Crystal & Functional & Remark & Ideal work of separation (W$_{sep}$) [J/m²] \\
\hline
Tl(0001)/MgTiO$_3$(0001) & ML-r2SCAN+rVV10 & this method failed a lab check & 0.59 \\
Sn(100)/V-ended VB$_2$(0001) & ML-r2SCAN+rVV10 & this method failed a lab check & 3.45 \\
Pb(001) on Ta2Si(101) (CuAl2 structure) & ML-r2SCAN+rVV10 & this method failed a lab check & 1.95 \\
Li(110)/Sn-ended SrSnO$_3$(010) & ML-r2SCAN+rVV10 & this method failed a lab check & 2.85 \\